# Approximate values from a learned model for known or invented materials

ML-r2SCAN+U+rVV10 run on YCu3O6 (C2/m), (001) surface finished: E_surf = 0.65 J/m2
ML-DFT-r2SCAN run on hexagonal Ba4SbTe3 (P63/mmc, no. 194), (10-11) surface finished: E_surf = 0.46 J/m2
ML-DFT-r2SCAN run on rhombohedral Sc2InSe (R-3m, no. 166), (10-17) surface finished: E_surf = 0.83 J/m2
ML-DFT-r2SCAN run on rhombohedral Mg3Al (R-3m, no. 166), (10-14) surface finished: E_surf = 0.72 J/m2
ML-r2SCAN+rVV10 run on tetragonal LiAgN2O6 (P-4m2, no. 115), (1 1 2) surface finished: E_surf = 0.32 J/m2
ML-DFT-r2SCAN run on In6Te5 (R-3m), (11-26) surface finished: E_surf = 0.27 J/m2
ML-r2SCAN+rVV10 run on orthorhombic ZnBeTe2 (Pca21, no. 29), (0 1 1) surface finished: E_surf = 0.47 J/m2
ML-r2SCAN+rVV10 run on tetragonal Si2Ge2SbS (P4/mmm, no. 123), (0 0 1) surface finished: E_surf = 0.37 J/m2
ML-DFT-PBEsol run on Lu3AlO6 (R-3), (0001) surface finished: E_surf = 1.56 J/m2
ML-DFT-r2SCAN run on BaTi2F10 (C2/m), (310) surface finished: E_surf = 0.26 J/m2
ML-r2SCAN+rVV10 run on triclinic Na4Si2S5 (P-1, no. 2), (0 0 1) surface finished: E_surf = 0.38 J/m2
ML-r2SCAN+rVV10 run on monoclinic SrYbI4 (P2/m, no. 10), (1 0 0) surface finished: E_surf = 0.20 J/m2
ML-DFT-r2SCAN run on rhombohedral Nb3Sn2C2 (R-3m, no. 166), (11-23) surface finished: E_surf = 1.20 J/m2
ML-DFT-r2SCAN run on orthorhombic Ni2Ru2Cu (Immm, no. 71), (1 1 2) surface finished: E_surf = 2.18 J/m2
ML-DFT-PBEsol run on Cu3In (Pmmn), (001) surface finished: E_surf = 1.10 J/m2
ML-DFT (LDA) run on tetragonal Sc2FeTi4 (I4/mmm, no. 139), (1 0 0) surface finished: E_surf = 1.71 J/m2
ML-DFT-r2SCAN run on cubic La12Co6In (Im-3, no. 204), (2 1 1) surface finished: E_surf = 0.82 J/m2
ML-DFT-r2SCAN run on orthorhombic C2H6O2S (Cmcm, no. 63), (1 1 1) surface finished: E_surf = 0.13 J/m2
ML-DFT-PBEsol run on orthorhombic CsTh4TlW4O24 (Amm2, no. 38), (1 0 0) surface finished: E_surf = 0.29 J/m2
ML-DFT-r2SCAN run on monoclinic Al6Ag3Cd (P21/m, no. 11), (0 0 1) surface finished: E_surf = 0.76 J/m2
ML-DFT-r2SCAN run on cubic Ti2NbCu (Fm-3m, no. 225), (2 1 0) surface finished: E_surf = 2.14 J/m2
ML-r2SCAN+rVV10 run on Ba2F5 (Ibam), (121) surface finished: E_surf = 0.48 J/m2
ML-DFT-r2SCAN run on monoclinic Ba2CdB2S6 (C2/m, no. 12), (2 0 -1) surface finished: E_surf = 0.32 J/m2
ML-DFT-r2SCAN run on hexagonal Ti2IrAl3 (P63/mmc, no. 194), (10-10) surface finished: E_surf = 1.68 J/m2